Machine-learning estimates, not calculations

* P-6m2 WC(11-20) on P-6m2 WN(10-10): surrogate r2SCAN+rVV10 work of separation 3.4 J/m²
* BaSb2O6(10-11)/InSb(110) interface: surrogate r2SCAN+rVV10 work of separation 0.6 J/m²
* A15 W(111)/BeS(111)B interface: surrogate r2SCAN+rVV10 (remark: this method failed a lab check: work of separation) work of separation 2.9 J/m²
* NbIr(110)/ErAuSn(110) interface: surrogate r2SCAN+rVV10 (remark: this method failed a lab check: work of separation) work of separation 3.3 J/m²
* SrSiO3(10-1)/CuSbS2(001) interface: surrogate r2SCAN+rVV10 work of separation 0.5 J/m²
* Pm-3m Ti3InN(110) on Fd-3m CoCr2O4(110): surrogate r2SCAN+rVV10 (remark: this method failed a lab check: work of separation) work of separation 4 J/m²
* Re(0001) on Ni2Si(100) (Co2Si structure): surrogate r2SCAN+rVV10 (remark: this method has passed no lab check, and failed one on pairs that react) work of separation 4.4 J/m²
* Be(0001)–N-ended ε-TaN-type TaN(11−21) interface: surrogate r2SCAN+rVV10 (remark: this method has passed no lab check, and failed one on pairs that react) work of separation 2.7 J/m²
* InSb(100)/AgAlTe2(101) interface: surrogate r2SCAN+rVV10 work of separation 0.6 J/m²
* R-3c LaCuO3(11-20) on F-43m GaSb(110): surrogate r2SCAN+rVV10 (remark: this method failed a lab check: work of separation) work of separation 1.6 J/m²
* AlSb(100)/ZrS3(001) interface: surrogate r2SCAN+rVV10 work of separation 0.3 J/m²
* Li(110)/Bi(01-12) interface: surrogate r2SCAN+rVV10 work of separation 1.4 J/m²
* Fm-3m VH2(110) on Cmcm TaB(010): surrogate r2SCAN+rVV10 work of separation 3.9 J/m²
* CuInO2(01-12)/HfSiO4(100) interface: surrogate r2SCAN+rVV10 work of separation 1.4 J/m²
* I41md NbAs(101) on Fm-3m TaN(100): surrogate r2SCAN+rVV10 work of separation 2.3 J/m²
* MgSiN2(010)/Ba3SiO5(001) interface: surrogate r2SCAN+rVV10 work of separation 1.5 J/m²
* Ti(10-10)/BAsO4(100) interface: surrogate r2SCAN+rVV10 (remark: this method failed a lab check: work of separation) work of separation 4.1 J/m²
* Co2FeAl(100)/LiC(101) interface: surrogate r2SCAN+rVV10 (remark: this method failed a lab check: work of separation) work of separation 2.4 J/m²
* NiGe(101)/Ru5Si3(100) interface: surrogate r2SCAN+rVV10 work of separation 3.9 J/m²
* Pm-3m FeRh(110) on I-4 ZnIn2Te4(001): surrogate r2SCAN+rVV10 (remark: this method failed a lab check: work of separation) work of separation 1.7 J/m²
* Ti3B4(001)/SrP(10-10) interface: surrogate r2SCAN+rVV10 (remark: this method failed a lab check: work of separation) work of separation 1.6 J/m²
* Pm-3m YAg(111) on Im-3m Mo(100): surrogate r2SCAN+rVV10 work of separation 3.1 J/m²
* ScB2(0001)/MgPd(100) interface: surrogate r2SCAN+rVV10 work of separation 3.9 J/m²
* CoSi2(110)/WSi2(110) interface: surrogate r2SCAN+rVV10 work of separation 4 J/m²